Neural-network predictions (not simulated directly).

With ML-r2SCAN+rVV10, we obtain for Ca₄GeBr₄ (space group No. 12) a mean electron mass of 0.47 m_e.